Q: What does ML-r²SCAN+rVV10 give for Cd2SnAs2 (space group P-3m1)?
A: The plasma frequency is 1.96 eV.

Task: estimate the ML-r²SCAN+rVV10, from the Fermi surface result for Ca2Cd3Bi4 (space group Cmce).
Answer: mean plasma frequency 3.14 eV

Q: What does ML-r2SCAN meta-GGA give for PtAs (space group P6_3/mmc)?
A: The plasma frequency is 7.24 eV.

Q: What does ML-r2SCAN meta-GGA give for Ca3V2N4 (space group Imma)?
A: The plasma frequency is 1.50 eV.

Q: What does ML-r2SCAN meta-GGA give for LaMg3Ag4 (space group P4/mmm)?
A: The plasma frequency is 5.22 eV.

Q: What does ML-r2SCAN meta-GGA give for Fe7Ga (space group P4/mmm)?
A: The plasma frequency is 4.86 eV.

Task: estimate the ML-r²SCAN+rVV10, from the Fermi surface result for La4Ni6Sb3Se9 (space group C2/m).
Answer: mean plasma frequency 1.80 eV

Task: estimate the ML-r2SCAN meta-GGA result for La3Fe3Co2Ge12Au9 (space group P1).
Answer: plasma frequency 2.05 eV

Task: estimate the ML-r2SCAN meta-GGA result for Nb5Sr4In (space group P4/mmm).
Answer: plasma frequency 3.02 eV

Task: estimate the ML-r2SCAN meta-GGA result for ZrAg2Al (space group Fm-3m).
Answer: plasma frequency 5.04 eV

Task: estimate the ML-r2SCAN meta-GGA result for OsNi6Zn (space group P4/mmm).
Answer: plasma frequency 3.53 eV

Task: estimate the ML-r2SCAN meta-GGA result for Sc8Cr5Mo5C18 (space group P-43m).
Answer: plasma frequency 1.51 eV